Properties predicted by machine learning for real and hypothetical materials:

We ran ML-HSE06 + SOC on an In0.75Ga0.25As0.8125P0.1875/InP heterostructure, strained to In0.375Ga0.625As (001) and found that its estimated band gap Eg of the second layer is 1.40 eV.
When CdTe/ZnSe0.3125Te0.6875 on ZnSe0.3125Te0.6875(110) is calculated with ML-HSE06 + SOC, the estimated band gap Eg of the second layer is 1.82 eV.
When an In0.75Ga0.25As0.8125Sb0.1875/AlGaSb (Al fraction 0.6875) heterostructure, strained to InAs (110) is calculated with ML-HSE06 + SOC, the estimated band gap Eg of the second layer is 1.23 eV.
When an In0.125Al0.1875Ga0.6875As/GaAsP (P fraction 0.3125) heterostructure, strained to In0.75Al0.25As (001) is calculated with ML-HSE06 + SOC, the estimated band gap Eg of the second layer is 0.557 eV.
We ran ML-HSE06 + SOC on GaAs0.3125Sb0.6875/Hg0.5Zn0.5S0.3125Se0.6875 on GaP(001) and found that its estimated band gap Eg of the second layer is 1.04 eV.
When an InAsP (P fraction 0.6875)/InGaAs (In fraction 0.3125) heterostructure, strained to In0.375Al0.625As (001) is calculated with ML-HSE06 + SOC, the estimated band gap Eg of the second layer is 0.72 eV.
When In0.0625Al0.3125Ga0.625P/Ge0.96875Sn0.03125 on GaAs(001) is calculated with ML-HSE06 + SOC, the estimated band gap Eg of the second layer is 0.581 eV.
We ran ML-HSE06 + SOC on an AlAsP (P fraction 0.125)/ZnSTe (Te fraction 0.75) heterostructure, strained to In0.3125Ga0.6875As (110) and found that its estimated band gap Eg of the second layer is 1.78 eV.
When an InAsP (P fraction 0.25)/In0.625Al0.375As0.125P0.875 heterostructure, strained to In0.5625Ga0.4375As0.3125P0.6875 (001) is calculated with ML-HSE06 + SOC, the estimated band gap Eg of the second layer is 2.08 eV.
We ran ML-HSE06 + SOC on a SiGe (Ge fraction 0.8125)/AlGaAs (Al fraction 0.125) heterostructure, strained to Ge (110) and found that its estimated band gap Eg of the second layer is 1.43 eV.
When Al0.375Ga0.625As/Al0.75Ga0.25As0.75Sb0.25 on InP(001) is calculated with ML-HSE06 + SOC, the estimated band gap Eg of the second layer is 1.51 eV.
We ran ML-HSE06 + SOC on a SiGe (Ge fraction 0.1875)/SiGe (Ge fraction 0.125) heterostructure, strained to Si (110) and found that its estimated band gap Eg of the second layer is 1.00 eV.